# Values estimated by a neural network for known or invented materials

Q: What does ML-r2SCAN give for NaTa(AsS₄)₂ in I4̄m2, No. 119?
A: The effective mass of a hole (m*h) is 1.9 m₀.

Q: What does an ML model of the study of adsorption in HSE06+D4 (starting from r2SCAN's structures) give for the (111) face of SrCu₂O₄ in C2/c, No. 15?
A: The ΔE_S* (HSE06+D4) is -0.6 eV.